cubic Si(100) covered by orthorhombic V₂B₃(010); ML-r2SCAN+rVV10 (remark: this method failed a lab check); interfacial work of separation 3.77 J/m2
monoclinic AlZn₂LiS₄ (Pc); ML-r2SCAN; G 29.5 GPa